Estimates for ideal, clean interfaces

We ran ML-r²SCAN+rVV10 on YPt2(111) with a Nd(0001) overlayer and found that its separation work is 3.1 J m⁻².

We ran ML-r²SCAN+rVV10 on TiAl(101) on CaSnO3(001) (orthorhombic perovskite structure) (remark: this method failed a lab check: a work of adhesion's change between two substrates) and found that its ideal work of separation (W_sep) is 3.5 J m⁻².

When Al4C3(0001) with a V3B2(110) overlayer is calculated with ML-r²SCAN+rVV10 (remark: this method failed a lab check: work of separation), the separation work is 2.8 J m⁻².

When CuBS2(101) with a PaN(100) overlayer is calculated with ML-r²SCAN+rVV10 (remark: this method failed a lab check: work of separation), the separation work is 1.7 J m⁻².